Estimated by a model fitted to DFT

surrogate HSE06 run on wurtzite AlN (P63mc), single Mo atom replacing Al as a nearest neighbour of a vacancy left by a missing Al atom (remark: shallow levels aren't counted) finished: position of the +2/+1 level above the VBM = 1.31 eV
ML-estimated HSE06 run on monoclinic ZrO2, Ba atom occupying a Zr site next to Ca substituting for Zr (remark: shallow levels aren't counted) finished: transition level for 0/-2 relative to the VBM = 1.53 eV
ML-estimated HSE06 run on hafnon (HfSiO4), Ta at a Hf site paired with a Hf atom at an interstitial site (remark: shallow levels aren't counted) finished: ε(+2/+1) above the valence band maximum = 4.36 eV
ML-predicted HSE06 run on α-Al2O3, I_O-H_i complex (remark: shallow levels aren't counted) finished: +2/0 thermodynamic level (from VBM) = 5.12 eV
estimated HSE06 run on wurtzite GaN, F on N's site next to interstitial Ga (remark: shallow levels aren't counted) finished: position of the +1/0 level above the VBM = 3.02 eV
ML-predicted HSE06 run on diamond, complex of Si occupying one C site and an extra Fe atom between lattice sites at nearest-neighbour separation (remark: shallow levels aren't counted) finished: transition level above valence band (+2/+1) = 0.88 eV
ML-estimated HSE06 run on monoclinic Ga2O3, nearest-neighbor pair of strontium substituting for gallium and nitrogen replacing an oxygen atom (remark: shallow levels aren't counted) finished: -1/-2 ionization level above the VBM = 3.07 eV